Neural-network predictions for known or invented materials (not simulated directly).

formula, space group, system, functional, average electron effective mass [m0]
Zn4SbAsI2, I-42m, -, ML-r²SCAN+rVV10, 0.142
Rb3Tl2US6, No. 12, -, ML-r²SCAN+rVV10, 9.1
Ge18H20S4, No. 2, -, ML-r²SCAN+rVV10, 0.71
NaPr14Te7HF28, R-3m, -, ML-r²SCAN, 1.96
C3H4IN3O3Fe, No. 33, -, ML-r²SCAN+rVV10, 15.4
NdYAs2O8, R3, -, ML-r²SCAN, 0.53
CaPbSeS, P1, -, ML-r²SCAN+rVV10, 0.31
Li2RaGeO4, No. 26, -, ML-r²SCAN, 0.43
Cu2Zn4N2H4SeI2, P-1, -, ML-r²SCAN+rVV10, 0.31
Ga2GeO5, No. 58, -, "ML-r²SCAN, without spin-orbit coupling, over all directions", 0.33
PbMn2I6, C2/m, -, ML-r²SCAN+U+rVV10, 0.85
AlMo5O9, No. 9, -, ML-r²SCAN+U, 7.3
Ga2Al5RuO12, No. 2, carriers: electrons, "ML-HSE06 with spin-orbit coupling where it matters, over all directions", 8.6
FeIn2GaAlO6N, No. 186, -, ML-r²SCAN+U, 1.53
Lu5Cu3O12, No. 1, -, ML-r²SCAN+U, 2.38
elpasolite Rb2NaErF6, -, -, ML-r²SCAN, 0.51
Gd6SO12, No. 148, -, ML-r²SCAN, 1.75
Ba2Ta2TeO10, No. 61, -, ML-r²SCAN, 1.40
Cd2SnAs4, No. 62, -, ML-r²SCAN+rVV10, 0.177
ordered Cs0.5K0.5Fe2S3, No. 38, -, ML-r²SCAN, 13.6
HgZn11Ga4S16Cl4, P-4, -, ML-r²SCAN+rVV10, 0.28
CsLaSe2, No. 166, -, ML-r²SCAN+rVV10, 0.57
K2Zr(C2O4)3·2H2O, No. 15, -, ML-r²SCAN+rVV10, 6.7
Cs2Zn3GeP4, No. 12, -, "ML-r²SCAN+rVV10, without spin-orbit coupling, over all directions", 0.31